# Estimates from a network trained on simulations

compound  symmetry  system  method  remark  result
V2PSe  P21/m  -  ML-DFT-PBEsol  -  shear modulus G 92 GPa
Tl (0001)/TaB (101)  -  -  ML-r²SCAN+rVV10  this method failed a lab check  work of interfacial separation per unit area 1.71 J m-2
Ga₂AsP (110) contacted by Sc₃Si₅  -  -  ML-DFT-r2SCAN  -  interface energy E_int 0.17 J m-2
trigonal BaMgPt₂O₆ (2-1-12) surface  P-31m, No. 162  -  ML-DFT-r2SCAN  -  ionization energy 4.78 eV
Na3Sr3GaSb4  P63mc  -  ML-r²SCAN+rVV10  -  CBM effective mass 0.33 m_e
tetragonal Lu₃AlP₄  I-42m, No. 121  -  ML-DFT-r2SCAN  -  high-frequency dielectric constant ε_∞ 9.7
monoclinic K₅NaBr₆  C2/m, No. 12  -  ML-r²SCAN+rVV10  -  valence-band hole effective mass 3.6 m_e
Hf6C3ON2  C2/m  (101) surface  ML-DFT-r2SCAN  -  work function φ 2.44 eV
GaN/Mg0.0625Cd0.0625Zn0.875O on AlN(0001)  -  -  ML-HSE06+SOC  this method failed a lab check  conduction band offset ΔE_c (positive if lower in the first layer) -0.51 eV
a-P₀.₈₈Hf₀.₁₂Ox  -  -  ML-r²SCAN+rVV10  a learned potential made the glass  Young modulus 59 GPa
Fe₀.₆₂La₀.₁₈B₀.₁₁Si₀.₀₉ metallic glass  -  -  ML-DFT-r2SCAN  a learned potential made the glass  formation energy E_f 0.01 eV atom⁻¹
Ba3SnO  I4mm  O migration by the interstitial mechanism, path: the easiest  ML-r²SCAN+rVV10 on a learned potential's paths  -  barrier height for migration 0.58 eV
monoclinic Mg₈Zn₂Ga  C2/m, No. 12  -  ML-DFT-r2SCAN  -  shear modulus G 21.7 GPa
Sc6NiRh2  Fmmm  -  ML-DFT-r2SCAN  -  unscreened plasma frequency 3.06 eV
orthorhombic K₂CdGe₂Se₆  Amm2, No. 38  -  ML-r²SCAN+rVV10  -  valence-band hole effective mass 1.36 m_e
tetragonal CeSiSe  P4/nmm, No. 129  -  ML-r²SCAN+D4  -  shear modulus G 45.6 GPa
tetragonal Ti₄Bi₆Te₆IrRh  I4mm, No. 107  -  ML-r²SCAN+rVV10  -  estimated energy band gap 0.00 eV
bilayer WAg2Se4  -  -  ML-r²SCAN+rVV10  this method failed a lab check  separation work 0.280 J m-2
SrO (100)/trigonal Si₃N₄ (10-10)  -  -  ML-r²SCAN+rVV10  this method failed a lab check  interface separation energy 2.26 J m-2
amorphous gallium indium tin oxide (In/(Ga+In+Sn) = 0.4, Sn/(Ga+In+Sn) = 0.13)  -  -  ML-r²SCAN+rVV10  a learned potential made the glass  formation energy E_f -1.88 eV atom⁻¹
cubic MgO (110) surface  F-43m, No. 216  -  ML-DFT-r2SCAN  -  ionization energy 5.77 eV
monoclinic InGa₂AlTe₆  C2/c, No. 15  -  ML-DFT-r2SCAN  -  valence-band hole effective mass 0.67 m_e
Zn16HfSi7O40  Cm  -  ML-DFT-r2SCAN  -  estimated energy band gap 2.76 eV
tetragonal MnRh₄AuGa₂  P4/mmm, No. 123  -  ML-DFT-r2SCAN  -  ΔE_f -0.46 eV atom⁻¹
trigonal CsK₂Br₃  P-3m1, No. 164  -  ML-r²SCAN+rVV10  -  CBM effective mass 0.39 m_e
monolayer ZrS3 on AuAl2(111)  -  -  ML-r²SCAN+rVV10  -  W_ad (unrelaxed) 1.83 J m-2
rhombohedral Ba₃O₂Se (10-11) surface  R3m, No. 160  from the bulk band edges  ML-DFT-r2SCAN  -  ionization energy 3.75 eV
monoclinic Cu₂HgSiSe₃S  Cm, No. 8  silicon-site arsenic (As_{Si})  ML-DFT-HSE06  further charges may be stable  (+1/0) thermodynamic transition level above the valence band edge 0.99 eV
orthorhombic GeSbIrRh  Pmc2₁, No. 26  -  ML-DFT-r2SCAN  -  unscreened plasma frequency 3.65 eV
c-BN (001) contacted by Rh₂Sn  -  -  ML-DFT-r2SCAN  -  interface energy E_int 4.62 J m-2
hexagonal Y₂Zr₃Cu₉CO₂₀  P6₅, No. 170  -  ML-DFT-HSE06  -  high-frequency dielectric constant ε_∞ 4.98
hexagonal MoS₂  P6₃/mmc, No. 194  molybdenum-site rhenium (Re_{Mo})  ML-r²SCAN+rVV10 with HSE06 band edges  further charges may be stable  (+1/0) thermodynamic transition level above the valence band edge 1.06 eV